Values estimated by a neural network for known or invented materials.

With ML-HSE06 hybrid DFT, we obtain for MoP7W5O28 [P-1] a predicted energy band gap of 1.0 eV.

With ML-r²SCAN and HSE06, we obtain for AlGa2ScO6 [C2/c] a total (electronic + ionic) dielectric constant of 11.

With ML-r²SCAN+rVV10, we obtain for a (010) slab of Pb2RuCa5 [Pbam] a surface energy γ of 0.8 J/m2.

With ML-r²SCAN+U, we obtain for Ni3Mn3P4O16 [R32] a predicted energy band gap of 3.2 eV.

Calculations on MnTaMoO6 [P42nm] (at 300 K) with ML-r²SCAN+U yield a lattice thermal conductivity without isotope scattering of 5 W/m-K.

With ML-GW (G₀W₀@r²SCAN), we obtain for BeGeN2 [P2_12_12_1] a predicted energy band gap of 5.6 eV.

Calculations on Cd(0001) deposited on PtCoO2(01−12) with ML-r²SCAN+rVV10 (remark: this method failed a lab check) yield a W_sep of 1.5 J/m2.

Calculations on amorphous Te66Pb13Al11Ta10 oxide with ML-r2SCAN meta-GGA (remark: a learned potential made the glass) yield a zero-frequency dielectric constant of 20.

Calculations on a BaSrTi2O6(110) (I4mm) [perovskite (100)]/PtP2(100) (Pa-3) stack with ML-r²SCAN+rVV10 (remark: this method failed a lab check) yield a W_sep of 1.3 J/m2.

Calculations on Pm-3m NiAl(110) on I41/amd Mg2NF(001) with ML-r²SCAN+rVV10 with HSE06 band edges (remark: this method failed a lab check) yield a Schottky barrier height for electrons of 1.7 eV.

Calculations on amorphous Cu68Fe12Si10H10 at 2.370 g/cm³ with ML-r²SCAN+rVV10 (remark: a learned potential made the glass) yield a ΔE_form of 0.2 eV/atom.

With ML-r2SCAN meta-GGA, we obtain for AlBa4 [I4/m] a predicted energy band gap of 0.0 eV.